A fitted model's guesses for possibly hypothetical materials (not simulated directly):

When S and Hf on each other's sites in Hf9Ni2S4 (Cmmm) (charge: 0) is calculated with ML-r2SCAN meta-GGA, the site-exchange energy for two neighboring atoms is 3.84 eV.